amorphous Zr0.6Si0.4O1.71P0.19 on top of GaN; ML-r²SCAN with hybrid band edges (remark: a learned potential made the glass; this method failed a lab check); CBO (Zr0.6Si0.4O1.71P0.19 relative to GaN): 2.35 eV
amorphous Ta0.8Sc0.2O2.3 on top of Si; ML-r²SCAN with hybrid band edges (remark: a learned potential made the glass; this method failed a lab check); CBO (Ta0.8Sc0.2O2.3 relative to Si): 0.76 eV
amorphous Si0.8La0.2O1.63N0.18 on top of GaN; ML-r²SCAN with hybrid band edges (remark: a learned potential made the glass; this method failed a lab check); CBO (Si0.8La0.2O1.63N0.18 relative to GaN): 3.31 eV
amorphous Tb0.7Ta0.3O1.8 on top of GaN; ML-r²SCAN with hybrid band edges (remark: a learned potential made the glass; this method failed a lab check; 4f levels left out); CBO (Tb0.7Ta0.3O1.8 relative to GaN): 1.62 eV
amorphous Zr0.9Hf0.1O2 on top of 4H-SiC; ML-r²SCAN with hybrid band edges (remark: a learned potential made the glass; this method failed a lab check); CBO (Zr0.9Hf0.1O2 relative to 4H-SiC): 0.34 eV
amorphous In0.7Ba0.3O1.35 on GaN; ML-r²SCAN with hybrid band edges (remark: a learned potential made the glass; this method failed a lab check); CBO (In0.7Ba0.3O1.35 relative to GaN): -0.82 eV
amorphous AlSmO3 on top of GaAs; ML-r²SCAN with hybrid band edges (remark: a learned potential made the glass; this method failed a lab check; 4f levels left out); CBO (AlSmO3 relative to GaAs): 2.09 eV
amorphous Ti0.7Al0.3O1.59N0.18 on monolayer MoS2; ML-r²SCAN with hybrid band edges (remark: a learned potential made the glass; this method failed a lab check); CBO (Ti0.7Al0.3O1.59N0.18 relative to MoS2): 0.67 eV